ML-r²SCAN shifted to the HSE06 gap gives PbSnPu6Rb4O24 [F-43m] an estimated E_onset − Eg of 0.133 eV. ML-r2SCAN meta-GGA predicts that Co4Rh5Pt [Amm2] has a smallest principal Drude plasma energy ħω_p of 4.45 eV. ML-r2SCAN meta-GGA gives Al9Ir2Ca [I41/amd] a smallest principal Drude plasma energy ħω_p of 2.15 eV. ML-r2SCAN meta-GGA predicts that Ni2Ge4Te [R-3m] has a total magnetic moment per atom of 0.000 μB per atom. ML-r2SCAN meta-GGA predicts that TaHfCAs [Pmc21] has an imaginary part of the interband dielectric function at 5 eV of 11.4. ML-r²SCAN with spin–orbit coupling gives Na2ZnO4 [I41/a] a valence-band spin-splitting coefficient α of 0.0000 eV Å. ML-r2SCAN meta-GGA gives LiGa2F [P2/m] a calculated density of 4.47 g cm⁻³. ML-r2SCAN meta-GGA predicts that KTbPdO3 [C2/m] (remark: 4f levels left out) has an estimated volume deformation potential of the minimum direct band gap of -0.88 eV. ML-r²SCAN+rVV10 gives SiSe [Cmc21] (at 300 K) a constant-volume heat capacity of 1.47 MJ/(m³ K). ML-r2SCAN meta-GGA gives Ga2Ta3Si10N9 [C2/m] an imaginary part of the interband dielectric function at 1.5 eV of 5.96. ML-r2SCAN meta-GGA gives NiGa2Mg [P4/mmm] an elastic modulus of 86 GPa. ML-r²SCAN+rVV10 gives K6TeCl4 [Cmcm] an estimated band gap including spin-orbit coupling of 1.85 eV. ML-r2SCAN meta-GGA gives Ba2SrCaCu [P-6m2] a spin polarization P of the electric current of -3 %. ML-r2SCAN meta-GGA gives TiCa3Si3 [C2/m] a smallest principal Drude plasma energy ħω_p of 0.88 eV. ML-r2SCAN meta-GGA gives Co2NiSi [P-4] a ⟨ε2^inter⟩ (800–2500 nm) of 43.1. ML-r²SCAN with spin–orbit coupling predicts that LuGa2Te4Cl7 [P21/c] has a spin-splitting coefficient αCB of 0.0000 eV Å.